Q: What does ML-r2SCAN meta-GGA give for CdAg2SnS4 (P-42m, #111)?
A: The average lattice thermal conductivity κL at 300 K without isotope scattering (Boltzmann transport equation, r2SCAN) is 0.8 W/(m·K).

Q: What does ML-r2SCAN meta-GGA give for Ga2Ge2O7 (P21/m, #11)?
A: The average lattice thermal conductivity κL at 300 K without isotope scattering (Boltzmann transport equation, r2SCAN) is 8 W/(m·K).

Q: What does ML-r²SCAN+rVV10 give for germanium(II) sulfide (GeS) (P63/mmc, #194)?
A: The average lattice thermal conductivity κL at 300 K without isotope scattering (Boltzmann transport equation, r2SCAN) is 8 W/(m·K).

Q: What does ML-r2SCAN meta-GGA give for Y2Mg4Sb2S3O9 (R3, #146) (at T = 300 K)?
A: The lattice thermal conductivity κ_pure of isotopically pure material is 5 W/(m·K).

Task: estimate the ML-r2SCAN meta-GGA result for Ac3Al5O12 (Ia-3d, #230).
Answer: average lattice thermal conductivity κL at 300 K without isotope scattering (Boltzmann transport equation, r2SCAN) 7 W/(m·K)

Task: estimate the ML-r²SCAN+rVV10 result for kesterite Ag2ZnSnTe4.
Answer: average lattice thermal conductivity κL at 300 K without isotope scattering (Boltzmann transport equation, r2SCAN) 1.5 W/(m·K)

Task: estimate the ML-r2SCAN meta-GGA result for Sc2SrSe5 (Pbam, #55) (at T = 300 K).
Answer: lattice thermal conductivity κ_pure of isotopically pure material 1.6 W/(m·K)

Task: estimate the ML-r2SCAN meta-GGA result for lithium tetrafluoroberyllate (Li2BeF4) (Fd-3m, #227) (at T = 300 K).
Answer: lattice thermal conductivity κ_pure of isotopically pure material 5 W/(m·K)

Q: What does ML-r²SCAN+U give for manganic phosphate (MnPO4) (C2/c, #15) (at T = 300 K)?
A: The lattice thermal conductivity κ_pure of isotopically pure material is 10 W/(m·K).

Q: What does ML-r2SCAN meta-GGA give for In4GeSb2Se (I-42m, #121)?
A: The average lattice thermal conductivity κL at 300 K without isotope scattering (Boltzmann transport equation, r2SCAN) is 6 W/(m·K).

Task: estimate the ML-r²SCAN+rVV10 result for ZnBe3Se4 (P-43m) (temperature: 300).
Answer: average lattice thermal conductivity κL at 300 K without isotope scattering (Boltzmann transport equation, r2SCAN) 36 W/(m·K)

Q: What does ML-r2SCAN meta-GGA give for Zn3GaFe2Bi3O12 (Cm, #8) (temperature: 300)?
A: The average lattice thermal conductivity κL at 300 K without isotope scattering (Boltzmann transport equation, r2SCAN) is 2.9 W/(m·K).

Task: estimate the ML-r2SCAN meta-GGA result for Sr2O(CN2) (Pnma, #62) (at T = 300 K).
Answer: lattice thermal conductivity κ_pure of isotopically pure material 3.0 W/(m·K)

Task: estimate the ML-r2SCAN meta-GGA result for BaTiSi2O7 (P4/mbm, #127) (at T = 300 K).
Answer: lattice thermal conductivity κ_pure of isotopically pure material 4 W/(m·K)

Task: estimate the ML-r²SCAN+U result for Li4MnV3(PO4)4 (Pm) (at 300 K).
Answer: lattice thermal conductivity κ_pure of isotopically pure material 3 W/(m·K)

Task: estimate the ML-r2SCAN meta-GGA result for Ba2OTe (P4/nmm, #129).
Answer: average lattice thermal conductivity κL at 300 K without isotope scattering (Boltzmann transport equation, r2SCAN) 2.7 W/(m·K)

Q: What does ML-r²SCAN+rVV10 give for HfMoO2S2 (C2/c, #15) (temperature: 300)?
A: The average lattice thermal conductivity κL at 300 K without isotope scattering (Boltzmann transport equation, r2SCAN) is 22 W/(m·K).

Q: What does ML-r²SCAN+rVV10 give for Rb2Se2S (Cmc21, #36) (at T = 300 K)?
A: The lattice thermal conductivity κ_pure of isotopically pure material is 0.7 W/(m·K).

Task: estimate the ML-r2SCAN meta-GGA result for Ba2SrIn6F24 (C2/m, #12) (at T = 300 K).
Answer: lattice thermal conductivity κ_pure of isotopically pure material 1.4 W/(m·K)

Q: What does ML-r²SCAN+U give for Ac2La2Fe4O11 (Cc) (at 300 K)?
A: The lattice thermal conductivity κ_pure of isotopically pure material is 2.0 W/(m·K).

Task: estimate the ML-r2SCAN meta-GGA result for CsLi6SiO6 (P-1, #2) (at T = 300 K).
Answer: lattice thermal conductivity κ_pure of isotopically pure material 2.8 W/(m·K)

Q: What does ML-r²SCAN+rVV10 give for Gd6Al2SiS14 (P3, #143) (at T = 300 K)?
A: The lattice thermal conductivity κ_pure of isotopically pure material is 1.8 W/(m·K).

Task: estimate the ML-r2SCAN meta-GGA result for Zn3CdHg4Te8 (C2/c, #15).
Answer: average lattice thermal conductivity κL at 300 K without isotope scattering (Boltzmann transport equation, r2SCAN) 0.6 W/(m·K)

Task: estimate the ML-r²SCAN+U result for V5CrO13 (P4/n, #85) (at T = 300 K).
Answer: lattice thermal conductivity κ_pure of isotopically pure material 5 W/(m·K)